Output of a DFT surrogate for materials that may not exist (not simulated directly)

ordered AlSb0.75As0.25 [P-43m, cubic], aluminum interstitial migration, path: the easiest / ML-r2SCAN+rVV10 on a learned potential's paths / migration energy barrier: 0.81 eV
amorphous Ta70C30 oxide / ML-r2SCAN+rVV10 (remark: a learned potential made the glass) / elastic modulus: 77 GPa
GaP0.1875As0.8125/In0.25Ga0.75As0.25P0.75 heterojunction (substrate: GaAs(001)) / ML-HSE06+SOC (remark: this method failed a lab check) / valence band step from In0.25Ga0.75As0.25P0.75 to GaAs0.8125P0.1875: 0.23 eV
Ba8Si2Ge2C3 [P-1, triclinic] / ML-r²SCAN / estimated electronic band gap: 0.00 eV
Pd (001) on top of polar orthorhombic hafnia-structured HfO2 (110) / ML-r2SCAN+rVV10 with HSE06 band edges / Schottky barrier Φn: 3.43 eV
body-centered cubic Li (110)/tetragonal TiGa3 (101) stack / ML-r2SCAN+rVV10 (remark: this method failed a lab check) / work of separation (WoS): 2.01 J/m²
Bi2Zr6Hf(11-20) slab [P-62m, hexagonal] / ML-RPBE / OOH adsorption energy (RPBE): 1.60 eV
TiAu5Ga4 [Pmmm] / ML-r²SCAN / shear modulus: 24.2 GPa